Estimated by a model fitted to DFT

Fm-3m Cu(111) on Fd-3m ZrMo2(111)
functional: ML-estimated r²SCAN+rVV10
separation work: 3.94 J/m²

D019 Ti3Al(10-10) with a rhombohedral MoB2(10-11) overlayer
functional: ML-estimated r²SCAN+rVV10
separation work: 5.48 J/m²

trigonal Rb2PtC2(11-20) with a rhombohedral Bi(0001) overlayer
functional: ML-estimated r²SCAN+rVV10
remark: this method failed a lab check: work of separation
separation work: 0.57 J/m²

Li(110) on Ti-ended Ti3SiC2(0001)
functional: ML-estimated r²SCAN+rVV10
remark: this method has passed no lab check, and failed one on pairs that react
ideal work of separation (W_sep): 1.92 J/m²

I-43d Cu15Si4(110) on P-6m2 ZrTe(10-10)
functional: ML-estimated r²SCAN+rVV10
separation work: 1.2 J/m²

orthorhombic MgSiN2(100) with an orthorhombic Nb2C(100) overlayer
functional: ML-estimated r²SCAN+rVV10
remark: this method failed a lab check: work of separation
separation work: 3.2 J/m²

cubic TlBr(110) with an orthorhombic ScAlN2(110) [wurtzite (10-10)] overlayer
functional: ML-estimated r²SCAN+rVV10
separation work: 0.93 J/m²

tetragonal Cu2CdSnS4(001) with a hexagonal MoP(0001) overlayer
functional: ML-estimated r²SCAN+rVV10
remark: this method failed a lab check: work of separation
separation work: 3.27 J/m²

P-3m1 PtTe2(0001) on Cccm SrGa2Te4(110)
functional: ML-estimated r²SCAN+rVV10
remark: this method failed a lab check: work of separation
separation work: 0.31 J/m²

L12 ScRh3(100) with a hexagonal Ru(10-10) overlayer
functional: ML-estimated r²SCAN+rVV10
separation work: 5.37 J/m²

body-centered cubic W(110) with an anti-ThCr2Si2-type Gd2BiO2(001) overlayer
functional: ML-estimated r²SCAN+rVV10
separation work: 3.53 J/m²

Cr(110) on Mo-ended SrMoO3(001)
functional: ML-estimated r²SCAN+rVV10
remark: this method has passed no lab check, and failed one on pairs that react
ideal work of separation (W_sep): 2.94 J/m²